Surrogate-model predictions

m-zirconium dioxide, Ta_Zr-Naᵢ complex by surrogate HSE06 -> binding energy (positive if they attract) (Ta_Zr(0) + Na_i(-1) → Ta_Zr–Na_i(-1)) 0.32 eV
4H-silicon carbide, Cl_C-Pd_C complex by ML-predicted HSE06 -> binding energy (positive if they attract) (Cl_C(+1) + Pd_C(-1) → Cl_C–Pd_C(0)) 1.66 eV